Rough figures, taken from calculations and perturbed at random

Crystal & Symmetry & Case & Theory & Remark & Result \\
\hline
Al2O3 & R-3c & Au migration by the interstitial mechanism, corundum, charge +1 & approximate r2SCAN & - & migration barrier (in all three dimensions) 1.58 eV \\
monoclinic HfO2 & P21/c & Nb on Hf's site next to Sr on Hf's site & approximate HSE06 & the host may rearrange around Nb_Hf–Sr_Hf(+2); a lower state of Nb_Hf–Sr_Hf(+2) may be missing; the host may rearrange around Sr_Hf(+1) & fixed-charge binding energy for Nb_Hf(+1) + Sr_Hf(+1) → Nb_Hf–Sr_Hf(+2) -0.02 eV \\
molybdenite (MoS2) & P63/mmc & nearest-neighbour configuration of O occupying one S site and O substituting for S & approximate HSE06 & - & binding energy (positive if they attract) (between neutral defects) -0.09 eV \\
wurtzite GaN & - & nearest-neighbour pair of a single N vacancy and a single Si atom replacing Ga & approximate HSE06 & Si_Ga–v_N(+4) may not be converged & binding energy for Si_Ga(+1) + v_N(+3) → Si_Ga–v_N(+4) -1.27 eV \\
4H-SiC & - & single B atom replacing Si adjacent to P at a site normally held by Si & approximate HSE06 & - & binding energy associated with B_Si(-1) + P_Si(+1) → B_Si–P_Si(0) 0.79 eV \\
diamond cubic Si & Fd-3m & In_Si-Cr_i pair & approximate HSE06 & - & energy released by the reaction In_Si(-1) + Cr_i(+1) → In_Si–Cr_i(0) 0.62 eV \\
α-quartz SiO2 & P3221 & O_i defect and one Zr atom in place of a host Si atom side by side & approximate HSE06 & - & binding energy of the 0 complex 0.21 eV \\
β-Ga2O3 & - & first-neighbour pair formed by Sn occupying one Ga site and one Fe atom in place of a host Ga atom & approximate HSE06 & - & binding energy for all-neutral constituents 0.22 eV \\
A-type La2O3 & - & Zr in place of one La atom next to a missing O atom & approximate HSE06 & a level of v_O(-1) may be missing & complex binding energy, Zr_La(-1) + v_O(-1) → Zr_La–v_O(-2) 0.61 eV \\
wurtzite AlN & P63mc & nearest-neighbor pair of Si replacing an Al atom and Ge substituting for Al & approximate HSE06 & - & binding energy (positive if they attract) (Ge_Al(-1) + Si_Al(-1) → Ge_Al–Si_Al(-2)) 1.34 eV \\
monoclinic ZrO2 & P21/c & silicon at a zirconium site next to a V_Zr vacancy & approximate HSE06 & Si_Zr–v_Zr(-4) may not be converged; v_Zr can rearrange into a lower defect & pair binding energy (Si_Zr(0) + v_Zr(-4) → Si_Zr–v_Zr(-4)) 2.26 eV \\
bulk hexagonal BN & - & H_i interstitial beside N replacing a B atom & approximate HSE06 & the host may rearrange around N_B–H_i(-1) & -1/-2 level relative to the VBM 4.38 eV \\
rutile TiO2 & - & Al on Ti's site next to a vacancy of O & approximate HSE06 & sensitive to the host's soft mode & fixed-charge binding energy for Al_Ti(0) + v_O(+2) → Al_Ti–v_O(+2) 0.38 eV \\